compound & space group & theory & result \\
\hline
K2LiCdF5 & Cmc21 & ML-r²SCAN+rVV10 & energy separation to the next conduction band 1.01 eV \\
GaSe₂TeY₄ & P2/m & ML-r2SCAN & width of the hyperbolic region 0.000 eV \\